To the reader: each result here is what a machine-learned model estimates the named functional would give, not a calculation or measurement. Some random noise has been added.

For the binding energy for neutral defects (isolated defects minus complex) of a vacancy of Ge next to Cu on Ge's site in diamond-cubic Ge (Fd-3m), estimated HSE06 yields about 0.8 eV.
Q: What is the estimated r²SCAN segregation energy for oxygen at an interstitial site at the boundary between Si(110) and a film of Al (fcc) (remark: an idealized interface)? A: -1.0 eV.
Estimated HSE06 association energy for neutral pair from neutral constituents (positive if bound) for the Cl-Ni pair (ClS–NiZn) in cubic ZnS: 1.50 eV.
The segregation energy per atom (most stable interface position minus a position inside the semiconductor) that estimated r²SCAN assigns to the Zr_i defect sitting between the Y5Si3 film and the Ge(001) surface (remark: an idealized interface) is -3.41 eV.
When the hafnium-niobium pair (Hf_i–Nb_Si) in Si-I is treated with estimated HSE06, the pair binding energy for neutral defects (> 0 is attractive) is 1.70 eV.
The estimated r2SCAN+rVV10 functional places the separation energy per unit area (after relaxation, impurity kept on the side that minimizes the energy) for the Cu(111)/anti-anatase-structured Mo2N(001) interface with an amount of chlorine equivalent to 0.40 ML (remark: this method has passed no lab check, and failed one on pairs that react) at 0.8 J m⁻².
The estimated r²SCAN prediction for the segregation energy (best interface site versus semiconductor bulk, negative values favour pile-up) of chromium at an interstitial site at the interface of Si(001) with an overlayer of TiPt3 (remark: an idealized interface) is about -1.5 eV.
The estimated r²SCAN functional places the interfacial dopant segregation energy for a single niobium interstitial in the interfacial region of Ag (fcc)/Si(110) (remark: an idealized interface) at -2.05 eV.
In this work, the segregation energy for an interface between Ba and Si(001) containing the Cr_i defect (remark: an idealized interface) at the estimated r²SCAN level is -1.7 eV.
Estimated r²SCAN | sulfur on a host lattice site at the boundary between Ge(001) and a film of Ho0.7Si0.3O1.41N0.16 (remark: an idealized interface; a learned potential made the glass) | energy of segregation (dopant at the optimal interface site minus dopant in the semiconductor) | -2.00 eV
Estimated r2SCAN+rVV10 work of separation (relaxed separated slabs minus the joined interface, per unit area, with the impurity on its preferred side) for an overlayer of K(110) on C-terminated ζ-Fe2N-structured W2C(110) with 1.0e15 hydrogen atoms per square centimetre at the buried interface (remark: this method has passed no lab check, and failed one on pairs that react): 1.5 J m⁻².
[estimated HSE06] The attachment energy (one extra neutral interstitial joining a neutral cluster, positive if bound) for the defect in diamond cubic Si made by adding nickel at an interstitial site to the vacancy-centred Zn2V cluster is 2.3 eV.
What does estimated r²SCAN give for the impurity-modified work of separation of the interface between Ir(111) and scheelite-structured CaWO4(001) containing 2.4 chlorine atoms per square nanometre (remark: not checked against measurements)? about 0.2 J m⁻².
The estimated r²SCAN data give the relaxed work of separation (impurity left on the energetically preferred surface) for Hf-terminated orthorhombic perovskite-structured SrHfO3(101) coated with Pd(111), with carbon at 0.14 monolayer coverage at the boundary (remark: not checked against measurements) as about 0.83 J m⁻².
For one molybdenum atom in an interstitial position at the interface between Hf0.7Ga0.3O1.85 and SiGe3(001) (remark: an idealized interface; a learned potential made the glass), the estimated r²SCAN best-site segregation energy is about -0.03 eV.
Property: work of separation (relaxed, with the impurity staying on whichever surface gives the lower energy); system: Ir(111) bonded to ZrO2(-111) (baddeleyite type) with 6.8e14 zirconium atoms per square centimetre in between (remark: this method failed a lab check: a work of adhesion's change between two substrates); estimated r2SCAN+rVV10 value: about 2.66 J m⁻².
For a system consisting of the H-vacancy pair (Hᵢ–v_Sb) in GaSb (gallium antimonide), the estimated HSE06 E_b (neutral pair from neutral constituents, positive if bound) is 1.9 eV.
